| formula | functional | remark | electron injection barrier [eV] |
|---|---|---|---|
| GeSe monolayer/Ag(110) interface | ML-r²SCAN+rVV10 with HSE06 band edges | this method failed a lab check | 0.74 |
| PbI$_2$ monolayer/Sn(101) interface | ML-r²SCAN+rVV10 with HSE06 band edges | this method failed a lab check | -0.08 |
| monolayer InSe on NbC(100) | ML-r²SCAN+rVV10 with HSE06 band edges | this method failed a lab check | -0.02 |
| Bi$_2$Te$_3$ monolayer/Mo(111) interface | ML-r²SCAN+rVV10 with HSE06 band edges | this method failed a lab check | -0.73 |
| h-BN monolayer/HfTe$_2$ interface | ML-r²SCAN+rVV10 with HSE06 band edges | this method failed a lab check | 3.75 |
| ZrS$_3$ monolayer/Pd(111) interface | ML-r²SCAN+rVV10 with HSE06 band edges | this method failed a lab check | 0.43 |
| SnSe monolayer/Pt(100) interface | ML-r²SCAN+rVV10 with HSE06 band edges | this method failed a lab check | 0.67 |
| ZrS$_2$ monolayer/CoSi$_2$(111) interface | ML-r²SCAN+rVV10 with HSE06 band edges | this method failed a lab check | 0.40 |
| phosphorene monolayer/AuIn$_2$(111) interface | ML-r²SCAN+rVV10 with HSE06 band edges | this method failed a lab check | 0.37 |
| GaSe monolayer/NiSi$_2$(111) interface | ML-r²SCAN+rVV10 with HSE06 band edges | this method failed a lab check | 1.20 |
| Sb$_2$Te$_3$ monolayer/TiN(110) interface | ML-r²SCAN+rVV10 with HSE06 band edges | this method failed a lab check | -0.36 |
| PtTe$_2$ monolayer/CoSi$_2$(110) interface | ML-r²SCAN+rVV10 with HSE06 band edges | this method failed a lab check | 0.89 |
| PdSe$_2$ monolayer/WSi$_2$(110) interface | ML-r²SCAN+rVV10 with HSE06 band edges | this method failed a lab check | 0.87 |
| α-In$_2$Se$_3$ monolayer (tetrahedral In down)/Pt$_3$Sn(111) interface | ML-r²SCAN+rVV10 with HSE06 band edges | this method failed a lab check | 0.74 |
| monolayer SnSe on Al(110) | ML-r²SCAN+rVV10 with HSE06 band edges | this method failed a lab check | 0.58 |
| MoSSe monolayer (Se side down)/V(110) interface | ML-r²SCAN+rVV10 with HSE06 band edges | this method failed a lab check | 0.97 |